Learned estimates of DFT results for materials that may not exist (not calculations):

Crystal	Space group	System	Functional	Migration energy barrier [eV]
Bi1 Ge8 O7	Cmmm	V$_{O}$ migration, path: the easiest	ML-r2SCAN on a learned potential's paths	0.8
Y8Sn5Sb	I-4	Y migration by the vacancy mechanism, path: the easiest	ML-r2SCAN on a learned potential's paths	1.0
Ge7 Mn2 Th3	Cmmm	V$_{Th}$ migration, path: the easiest	ML-r2SCAN on a learned potential's paths	2.3
O1 S3 Sb3	P6$_{3}$/m	diffusion of interstitial O, ion charge: -2, path: the easiest	ML-r2SCAN+U on a learned potential's paths	0.5